Surrogate-model predictions

3C-silicon carbide (space group F-43m), migration of the Ta_Si–V_Si pair, q = -2 / surrogate r2SCAN / migration barrier 3.6 eV
monoclinic zirconium dioxide (space group P21/c), migration of the Ca_Zr–V_Zr pair, q = -6 / ML-predicted HSE06 / migration barrier 2.45 eV